Rough figures, taken from calculations and perturbed at random.

Next is a Σ5(310) Rh GB with B_i at site 1, where approximate HSE06 (Ansatz, on a learned potential's structure, coarse mesh) puts the segregation energy normalized by the number of defects at about -1.1 eV.
The approximate HSE06 hybrid DFT prediction for the binding energy of the complex for neutral pair from neutral constituents (> 0 is attractive) of F on O's site next to F on O's site in bixbyite In2O3 (Ia-3) is -0.3 eV.
Our approximate r2SCAN meta-GGA estimate of the ΔE_seg (GaP bulk → interface) for an interstitial O atom at the GaP-on-Si(001) interface (incorporated dose: 1.69x10^14 at/cm2) is about -1.6 eV.
If approximate r2SCAN meta-GGA is used for boron substituted for germanium or silicon at the interface of Si0.5Ge0.5 grown on Si(111) (incorporated dose: 1.95x10^14 at/cm2) (remark: the alloy is an ordered stand-in), the resulting substitutional impurity energy on the silicon site in the bulk region of Si0.5Ge0.5, referenced to the principal interface site is about -0.07 eV.
[approximate PBE0] The (+2/+1) defect level above the top of the valence band for La on Zr's site next to W on Hf's site in HfZrO4 (Pc, an ordered alloy) is 0.57 eV.
The approximate r2SCAN meta-GGA prediction for the Em along [0 1 0] of Co migration by the interstitial mechanism in InGaZnO4 (P2/m, ordered crystalline, charge +2, unpaired electrons: 3) is about 0.0 eV.
The approximate HSE06 hybrid DFT value of the ΔE_seg (bulk Si → interface) for the Ge/Si(001) heterostructure with an interfacial Ge or Si atom replaced by Al (incorporated dose: 1.69x10^14 at/cm2) is about -0.71 eV.
For Ta migration by the interstitial mechanism in SiC (P63mc, 4H, charge 0, unpaired electrons: 1), approximate r2SCAN meta-GGA gives the barrier to migration along the (0 0 1) plane as 2.52 eV.
The electron injection barrier shift for B for Si in the film (site 2, with 4 Ti and 4 Si as neighbours) at a contact of amorphous Ti0.50Si0.50 on Si, sample 3, according to approximate HSE06 with spin–orbit coupling, is about 0.1 eV.
With exchange and correlation described by approximate r2SCAN meta-GGA, the substitutional impurity energy on the arsenic site in the bulk region of In0.5Ga0.5As, referenced to the principal interface site for Te in place of As at the interface of In0.5Al0.5As on In0.5Ga0.5As(001) (1.44×10¹⁴ per cm²) is about -0.1 eV.
